Task: estimate the ML-r2SCAN+U result for FrLuO₈S₂ [F4̄3m, cubic].
Answer: electron density of states mass 0.5 m_e

Q: What does ML-r2SCAN+U+rVV10 give for Br₄FeFrK [P1̄, triclinic]?
A: The electron density of states mass is 13 m_e.